ML-r2SCAN+rVV10 predicts that Pb2CeCl8 (space group C2/m) has a hole mass of 2.12 m_e.
ML-r2SCAN predicts that Li/Mg site exchange in LiMg2Ni2V (space group I41/amd) (charge: 0) has an energy to exchange two nearby atoms of 0.10 eV.
ML-HSE06 predicts that the (1 1 1) Cu4In3Mn3Ni2O12 surface (space group P1) (from the bulk band edges) has an ionization potential of 5.14 eV.
ML-r2SCAN+rVV10 gives amorphous C50H22Si28 at 2.333 g/cm³ (remark: a learned potential made the glass) a formation energy of 0.22 eV/atom.